Machine-learning estimates, not calculations

surrogate r2SCAN run on SiC (silicon carbide) (space group F-43m, No. 216), diffusion of the Sn_C-V_C complex, 3C, charge state -2 finished: migration barrier = 5.33 eV
ML-HSE06 run on α-Al2O3 (space group R-3c), Li on Al's site next to Y on Al's site finished: binding energy (positive if they attract) (Li_Al(+1) + Y_Al(0) → Li_Al–Y_Al(+1)) = 0.77 eV
estimated HSE06 run on monoclinic hafnium dioxide, Hf-site vacancy neighboring a Ba atom occupying a Hf lattice site (remark: shallow levels aren't counted) finished: transition level above valence band (0/-2) = 1.79 eV